Estimated by a model fitted to DFT

{"formula": "P6_3/mmc Ru(10-11) on an I4/mcm Fe2B(001) substrate", "xc": "ML-estimated r2SCAN+rVV10", "work of separation [J/m²]": 5.27}